Surrogate-model predictions for possibly hypothetical materials (not calculations):

formula; symmetry; case; method; κ_lat without phonon-isotope scattering [W m⁻¹ K⁻¹]
Dy3NbO7; C222_1; at 300 K; ML-r2SCAN; 2.33